tetragonal BeCu3Si2O8 (P-421m, No. 113); ML-r2SCAN, quasi-harmonic to first order; r²SCAN orientation-averaged coefficient of linear thermal expansion at 300 K 4.8 ppm/K
triclinic manganese metastannate (P1, No. 1); ML-r2SCAN, quasi-harmonic to first order; r²SCAN orientation-averaged coefficient of linear thermal expansion at 300 K 7.3 ppm/K
hexagonal Mn3Mo (P-6m2, No. 187); ML-r2SCAN; direction-averaged coefficient of linear thermal expansion (CLTE) at 300 K 12.4 ppm/K
rhombohedral BiIr2Zr4 (R-3m, No. 166); ML-r2SCAN, quasi-harmonic to first order; r²SCAN orientation-averaged coefficient of linear thermal expansion at 300 K 8.8 ppm/K
cubic MnRu (Pm-3m, No. 221); ML-r2SCAN; direction-averaged coefficient of linear thermal expansion (CLTE) at 300 K 9.3 ppm/K
monoclinic gallium vanadate (C2/m, No. 12); ML-r2SCAN; direction-averaged coefficient of linear thermal expansion (CLTE) at 300 K 7.4 ppm/K
tetragonal Co14La2B (P42/mnm, No. 136); ML-r2SCAN, quasi-harmonic to first order; r²SCAN orientation-averaged coefficient of linear thermal expansion at 300 K 12.5 ppm/K
orthorhombic Sn3TiO8 (Immm, No. 71); ML-r2SCAN, quasi-harmonic to first order; r²SCAN orientation-averaged coefficient of linear thermal expansion at 300 K 4.3 ppm/K